compound & method & remark & energy of formation per atom [eV per atom] \\
\hline
a-Si$_{0.82}$Sr$_{0.14}$La$_{0.04}$O$_{x}$ & ML-DFT (r2SCAN) & a learned potential made the glass & -3.0 \\
non-crystalline TiSiOxNy (Ti:Si = 51:49, O:N = 78:22) & ML-DFT (r2SCAN) & a learned potential made the glass & -2.5 \\